Surrogate-model predictions

- Pd3Sn(111) deposited on Ba5Nb4O15(0001): estimated r2SCAN+rVV10 (remark: this method failed a lab check: work of separation) separation work 0.82 J/m²